InPSb (Sb fraction 0.125)/InAlAs (In fraction 0.8125) heterojunction, (001) orientation, at the in-plane lattice constant of InP by ML-HSE06 + SOC (remark: this method failed a lab check) => electron barrier from the first layer into the second -0.12 eV
ZnSe/Zn0.875Mg0.125S0.125Se0.875 on Zn0.9375Cd0.0625S(001) by ML-HSE06 + SOC (remark: this method failed a lab check) => electron barrier from the first layer into the second 0.00 eV